A machine-learned model estimated all of the following values to approximate the stated functional; they are not calculations or measurements. Some random noise has been added.

Note that the estimated HSE06 binding energy (separated minus paired, all defects neutral) for the Te-on-Ge substitution and Bi on a host lattice site side by side in Ge is about 0.70 eV.
For reference, the estimated HSE06 attachment energy (one extra neutral interstitial joining a neutral cluster, positive if bound) for an interstitial Fe atom added to a dopant-vacancy complex of composition SbV in Ge is 3.0 eV.
The estimated HSE06 number for the total cluster binding energy of the vacancy-centred SeAl3V cluster in germanium (remark: all defects neutral) is 3.9 eV.
The defect-pair binding energy (all species neutral, positive for attraction) that estimated HSE06 assigns to the H-on-Si substitution as a nearest neighbour of substitutional Sn on the Ge site in SiGe is about 1.1 eV.
The neutral-pair binding energy (positive when the pair is more stable than its separate neutral parts) that estimated HSE06 assigns to the Ni_i defect with an extra Ag atom between lattice sites as its nearest neighbour in Si (Fd-3m) is 0.72 eV.
Estimated HSE06 | a defect pair in SiGe, ordered as zinc blende (the real alloy is random) with an interstitial B atom next to an extra Ag atom between lattice sites | pair dissociation energy (energy needed to split the neutral pair into isolated neutral defects) | 1.5 eV
For the neutral-state binding energy for the nearest-neighbour pair of substitutional W on the Ge site and the Ni interstitial in SiGe, ordered as zinc blende (the real alloy is random), the estimated HSE06 value is 2.6 eV.
In the case of the N interstitial attached to a complex of one vacancy and one Ga on adjoining lattice sites in Ge, the trapping energy (energy released when the neutral cluster binds one more neutral interstitial) from estimated HSE06 is 3.5 eV.
Q: What is the estimated HSE06 defect binding energy (pair and separate parts all uncharged, positive means bound) for SiGe (F-43m) with S substituting for Ge sitting right next to one P atom in place of a host Si atom? A: 1.3 eV.
Note that the estimated HSE06 neutral binding energy (referenced to the two isolated neutral defects, positive if pairing is favoured) for the 1NN complex of an interstitial Zn atom with a single Ni interstitial in SiGe, ordered as zinc blende (the real alloy is random) is 0.86 eV.
We report the estimated HSE06 interstitial binding energy (relative to the existing neutral cluster and a distant neutral interstitial, positive if bound) for an interstitial Zn atom attached to a vacant site bordered by four S in substitutional positions in Si (Fd-3m) as 1.0 eV.
We report the estimated HSE06 pair stabilization energy (energy saved by combining two neutral defects into a neutral complex) for the nearest-neighbour pair of Cu at an interstitial site and Fe at a site normally held by Si in SiGe, ordered as zinc blende (the real alloy is random) as 1.95 eV.
